single-layer WSSe (Se side down) supported on PdBi₂ / ML-r2SCAN+rVV10 with HSE06 band edges (remark: this method failed a lab check) / n-type Schottky barrier height 0.66 eV
single-layer platinum disulfide supported on HfSiS / ML-r2SCAN+rVV10 with HSE06 band edges (remark: this method failed a lab check) / n-type Schottky barrier height 0.66 eV